{"compound": "triclinic AgPtSe2", "space_group": "P-1", "method": "ML-r²SCAN+rVV10", "ΔE_f [eV/atom]": -0.23}
{"compound": "BaGa4(OH)2S4", "space_group": "P-3m1", "method": "ML-HSE06+D3", "ΔE_f [eV/atom]": -1.25}
{"compound": "trigonal KBa2FeGe2O8", "space_group": "P-3m1", "method": "ML-r²SCAN+U", "ΔE_f [eV/atom]": -2.34}
{"compound": "monoclinic Co2CrTiO6", "space_group": "C2/c", "method": "ML-r²SCAN+U", "ΔE_f [eV/atom]": -2.18}
{"compound": "KNi6P4", "space_group": "P-6m2", "method": "ML-r²SCAN", "ΔE_f [eV/atom]": -0.47}
{"compound": "trigonal Hf8Al2Pb2N5", "space_group": "P-3m1", "method": "ML-LDA", "ΔE_f [eV/atom]": -1.33}
{"compound": "tetragonal AgIrPd2Pt16", "space_group": "I4/mmm", "method": "ML-r²SCAN", "ΔE_f [eV/atom]": 0.00}
{"compound": "tetragonal Zn4Cu3SnAu8", "space_group": "I-4m2", "method": "ML-r²SCAN", "ΔE_f [eV/atom]": -0.12}